Estimates, from a fitted model

Columns: ML-estimated Debye temperature [K]; ML-estimated heat of formation [eV/atom]; ML-estimated hardness [gigapascals]; ML-estimated linear thermal expansion coefficient [10⁻⁶/K]
strontium copper rhodium telluride (Sr₃CuRhTe₆): 186 -1.1 2.21 16.3
samarium cobalt silicide (SmCo₃Si): 368 -0.49 7.8 11.2
InGeSe3: 188 -0.50 1.71 12.1
Rb₄Sn₂Rh₇ intermetallic: 160 -0.07 2.67 20.5
lithium cadmium chloride (Li₆CdCl₈): 300 -1.9 0.56 39.7
Sn0.81B0.19O2: 489 -2.0 10.7 5.2
Li₀.₈Ba₀.₂Co₂Sn₉ intermetallic: 240 -0.18 2.91 17.7
scandium germanide (Sc₃Ge): 376 -0.67 4.13 11.9